# Predictions of a model fitted to DFT for real and hypothetical materials (not calculations)

Calculations on orthorhombic NiSi(011) on a rhombohedral GeTe(11-20) substrate with ML-r2SCAN+rVV10 with HSE06 band edges (remark: this method failed a lab check) yield an electron Schottky barrier of 0.6 eV. With ML-r2SCAN meta-GGA, we obtain for a (210) slab of GaAs (gallium arsenide) (F-43m, #216) an Ead of Cl using r²SCAN of -0.8 eV. With ML-r2SCAN+U and HSE06, we obtain for MgP₄O₁₁ (magnesium ultraphosphate) (P2₁/c, #14) an εs of 4.6. With ML-r2SCAN meta-GGA, we obtain for CaDyPt₂Zn₂ (R3, #146) a Drude plasma frequency of 3.9 eV. Calculations on C2/c Y2SiO5(10-1) on P-4m2 InGaSb2(100) [zincblende (110)] with ML-r2SCAN+rVV10 (remark: this method failed a lab check) yield an interface separation energy of 0.6 J m⁻². With ML-r2SCAN+rVV10, we obtain for Mg(0001) on an Y₂O₃(110) (bixbyite type) substrate (remark: this method failed a lab check) a work of interfacial separation per unit area of 0.9 J m⁻². Calculations on amorphous Al55Si27Ti18 oxynitride with 6% N with ML-r2SCAN meta-GGA (remark: a learned potential made the glass) yield a formation energy per atom of -2.9 eV per atom. Calculations on the GaSb/In₀.₄₃₇₅Al₀.₅₆₂₅As₀.₅Sb₀.₅ heterojunction grown on InP(001) with ML-HSE06 + spin-orbit coupling (remark: this method failed a lab check) yield an electron barrier from GaSb into In₀.₄₃₇₅Al₀.₅₆₂₅As₀.₅Sb₀.₅ of -0.1 eV. With ML-r2SCAN meta-GGA, we obtain for Y5Ir2Ag2 (Cmce) a ΔHf of -0.6 eV per atom. Calculations on NaI·2H₂O (P-1, #2) with ML-r2SCAN meta-GGA yield a bulk modulus B of 13 GPa. Calculations on Rb₂Li₄Ba₆Ca₃Te₁₂ (Pc, #7) with ML-G0W0 with spin-orbit coupling yield an estimated E_gap of 3.0 eV. Calculations on CsMoF₆ (Immm, #71) with ML-r2SCAN+U yield a shear elastic modulus of 6 GPa.